Estimates, from a fitted model

# ML-estimated Debye temperature [K]; ML-estimated thermal conductivity [W/(m K)]; ML-estimated heat of formation [eV atom⁻¹]; ML-estimated average atomic volume [Å^3]
Ca0.03Ba0.97 | 110 13.9 -0.03 62.6
orthorhombic TiNi2O4 (Pnma) | 570 4.73 -2.13 10.30
CoZrSi | 450 8.1 -0.89 14.81
I-43m Mn7Ta3 | 370 6.3 -0.15 13.27
PbBr4 | 100 0.55 -0.56 36.1
P3Rh7 | 370 51 -0.69 13.71
Ti0.54Sc0.46N | 860 35.6 -2.00 10.25
Fe0.9Ni0.1 | 420 54 -0.01 11.92